According to ML-r2SCAN, a neutral Va_Se center in Ba₈Y₃AsSe₂ (#11) (Se-rich) has a ΔEf of 4.74 eV.

According to ML-r2SCAN+rVV10, a neutral Sb vacancy in NaTlSb2Se6 (Pmm2) (Sb-rich) has a ΔEf of 1.99 eV.